Estimates for ideal, clean interfaces

Calculations on Pm3̄m Cu₃Au(111) grown on Pm3̄m NdZn(111) with ML-predicted r2SCAN+rVV10 yield an ideal work of separation of 2.59 J/m^2.

Calculations on I4₁/amd Mg₂NF(101) grown on F4̄3m AlAs(110) with ML-predicted r2SCAN+rVV10 yield an ideal work of separation of 1.42 J/m^2.

With ML-predicted r2SCAN+rVV10, we obtain for the Ta(110)/Ta-ended TaN(0001) (ε-TaN type) interface (remark: this method has passed no lab check, and failed one on pairs that react) an ideal work of separation of 5.6 J/m^2.

Calculations on Pm3̄m Na₃OCl(110) grown on Fm3̄m LaP(100) with ML-predicted r2SCAN+rVV10 yield an ideal work of separation of 0.91 J/m^2.